Values estimated by a neural network for possibly hypothetical materials:

With ML-r2SCAN, quasi-harmonic to first order, we obtain for TbAl2Si2 [P-3m1] a direction-averaged linear expansion coefficient αL(300 K) computed with the r2SCAN functional of 10.0 ppm/°C.
Calculations on BiBO3 [R-3c] with ML-r2SCAN yield an average linear thermal expansivity at room temperature of 6.3 ppm/°C.
Calculations on Y2Ir2Ga3 [C2/m] with ML-r2SCAN, quasi-harmonic to first order yield a direction-averaged linear expansion coefficient αL(300 K) computed with the r2SCAN functional of 10.5 ppm/°C.
With ML-r2SCAN, we obtain for Zn4CdTe4S3 [Pnma] an average linear thermal expansivity at room temperature of 8.5 ppm/°C.
With ML-r2SCAN, we obtain for ZrNbC2 [C2/m] an average linear thermal expansivity at room temperature of 6.2 ppm/°C.
Calculations on NiCr [P2/m] with ML-r2SCAN yield an average linear thermal expansivity at room temperature of 12.1 ppm/°C.
With ML-r2SCAN, quasi-harmonic to first order, we obtain for PdHf7O16 [P1] a direction-averaged linear expansion coefficient αL(300 K) computed with the r2SCAN functional of 6.6 ppm/°C.
With ML-r2SCAN+rVV10, quasi-harmonic to first order, we obtain for Pb2BrI7 [P-1] a direction-averaged linear expansion coefficient αL(300 K) computed with the r2SCAN functional of 30.1 ppm/°C.
Calculations on La2NbO5 [P21/c] with ML-r2SCAN, quasi-harmonic to first order yield a direction-averaged linear expansion coefficient αL(300 K) computed with the r2SCAN functional of 7.1 ppm/°C.
Calculations on Pt3Sb [I4/mmm] with ML-r2SCAN, quasi-harmonic to first order yield a direction-averaged linear expansion coefficient αL(300 K) computed with the r2SCAN functional of 11.6 ppm/°C.
With ML-r2SCAN, we obtain for AlGe2 [I4_1/amd] an average linear thermal expansivity at room temperature of 6.6 ppm/°C.
With ML-r2SCAN+rVV10, we obtain for Mg7ZnTe8 [R3m] an average linear thermal expansivity at room temperature of 5.5 ppm/°C.